Learned estimates of DFT results (not calculations):

Task: estimate the ML-r2SCAN+rVV10 result for Bi3Zn4S10 (P-1).
Answer: shear modulus 18.6 GPa

Q: What does ML-r2SCAN+rVV10 with HSE06 band edges give for Sn-terminated CaSnO3(010) (orthorhombic perovskite structure) with a Sb(0001) overlayer?
A: The electron barrier is 1.44 eV.